Surrogate-model predictions

We ran ML-estimated r²SCAN+rVV10 on an YCu5(10-10) (P6/mmm)/Ga2Te5(101) (I4/m) junction (remark: this method failed a lab check: work of separation) and found that its interfacial work of separation is 2.09 J/m2.
When a Mg(10-10) (P63/mmc)/Ta(100) (Im-3m) junction is calculated with ML-estimated r²SCAN+rVV10, the interfacial work of separation is 2.48 J/m2.
We ran ML-estimated r²SCAN+rVV10 on a BaTiO3(11-20) (R3m)/PbZrO3(001) (Pbam) junction and found that its interfacial work of separation is 1.2 J/m2.
We ran ML-estimated r²SCAN+rVV10 on a TmTl(111) (Pm-3m)/TaB2(10-11) (P6/mmm) junction and found that its interfacial work of separation is 2.35 J/m2.
When a TiAl(001) (P4/mmm)/Ta3AlC2(0001) (P63/mmc) junction is calculated with ML-estimated r²SCAN+rVV10, the interfacial work of separation is 5.33 J/m2.
When a Nb2AlC(10-10) (P63/mmc)/Sr2NBr(10-14) (R-3m) junction is calculated with ML-estimated r²SCAN+rVV10 (remark: this method failed a lab check: work of separation), the interfacial work of separation is 1.07 J/m2.
When P-31m Li2ZrF6(20-21) on P42/mmc PtS(101) is calculated with ML-estimated r²SCAN+rVV10, the interfacial work of separation is 0.23 J/m2.
We ran ML-estimated r²SCAN+rVV10 on I41md TaP(103) on R-3c Ti2O3(11-20) and found that its interfacial work of separation is 1.32 J/m2.